Estimated by a model fitted to DFT

* Pm-3m FeCo(110) on P-3m1 ThCu$_2$P$_2$(10-11): ML-r2SCAN+rVV10 (remark: this method failed a lab check: work of separation) W$_{sep}$ 2.9 J m-2
* Pm-3m NiAl(110) on Pmna PdP$_2$O$_6$(210): ML-r2SCAN+rVV10 (remark: this method failed a lab check: work of separation) W$_{sep}$ 1.6 J m-2
* I4/mmm Y2BiO2(001) on P63/mmc MgMoN2(10-12): ML-r2SCAN+rVV10 (remark: this method failed a lab check: work of separation) W$_{sep}$ 2.5 J m-2
* Fm-3m Tl2PtCl6(111) on C2/m MgV2O6(10-1): ML-r2SCAN+rVV10 W$_{sep}$ 0.3 J m-2
* Pm-3m LaPb$_3$(111) on Cmc2$_1$ MoP$_2$(010): ML-r2SCAN+rVV10 W$_{sep}$ 1.3 J m-2
* Pm-3m LaMg(110) on P4$_3$2$_1$2 Cu$_2$S(100): ML-r2SCAN+rVV10 (remark: this method failed a lab check: work of separation) W$_{sep}$ 2.7 J m-2
* Pm-3m HoMg(100) on P6/mmm TaB$_2$(0001): ML-r2SCAN+rVV10 W$_{sep}$ 4 J m-2
* Pm-3n Mo3Si(110) on Pnma Co2Si(100): ML-r2SCAN+rVV10 W$_{sep}$ 5.5 J m-2
* P-6m2 WC(10-11) on I4/mmm In(110): ML-r2SCAN+rVV10 W$_{sep}$ 2.5 J m-2
* Rh(001) bonded to ZnTiO$_3$(0001): ML-r2SCAN+rVV10 (remark: this method failed a lab check: a work of adhesion's change between two substrates) W$_{sep}$ 1.6 J m-2
* Pt(111) bonded to KBr(001): ML-r2SCAN+rVV10 (remark: this method failed a lab check: a work of adhesion's change between two substrates) W$_{sep}$ 0.6 J m-2
* Pnnm Bi2O2S(021) on F-43m AlAs(111)A: ML-r2SCAN+rVV10 W$_{sep}$ 1.4 J m-2
* Pnma NdScO3(101) on P63/mmc LaSeF(10-10): ML-r2SCAN+rVV10 W$_{sep}$ 1.4 J m-2
* P4/mbm V$_3$B$_2$(110) on P-62m SrP(10-10): ML-r2SCAN+rVV10 (remark: this method failed a lab check: work of separation) W$_{sep}$ 2.9 J m-2
* Fm-3m TaC(100) on P4/mbm Mo$_3$B$_2$(100): ML-r2SCAN+rVV10 W$_{sep}$ 4.2 J m-2
* I4$_1$/amd Sn(110) on Pm-3m ZrIr$_3$(100): ML-r2SCAN+rVV10 W$_{sep}$ 3.9 J m-2
* Cmcm BaZnOS(011) on R-3m KErS$_2$(0001): ML-r2SCAN+rVV10 W$_{sep}$ 0.8 J m-2
* Pm-3m Ti3InN(111) on Fd-3m Ge(111): ML-r2SCAN+rVV10 (remark: this method failed a lab check: work of separation) W$_{sep}$ 2.6 J m-2
* P6/mmm TaB$_2$(10-12) on P-4m2 CdZnTe$_2$(100) [zincblende (110)]: ML-r2SCAN+rVV10 (remark: this method failed a lab check: work of separation) W$_{sep}$ 1.9 J m-2
* P4/mmm MnPt(110) on P-6m2 MoC(11-20): ML-r2SCAN+rVV10 W$_{sep}$ 3.6 J m-2
* AgMg(110) bonded to V$_2$C(110): ML-r2SCAN+rVV10 (remark: this method has passed no lab check, and failed one on pairs that react) W$_{sep}$ 2.6 J m-2
* P-31m InSiTe$_3$(0001) on Fm-3m Rb$_2$Te(111): ML-r2SCAN+rVV10 W$_{sep}$ 0.3 J m-2
* Fm-3m Cu(110) on P2/c ScTaO$_4$(010): ML-r2SCAN+rVV10 (remark: this method failed a lab check: work of separation) W$_{sep}$ 1 J m-2
* I-43d Cu$_{15}$Si$_4$(110) on Fm-3m Pt(111): ML-r2SCAN+rVV10 W$_{sep}$ 3.8 J m-2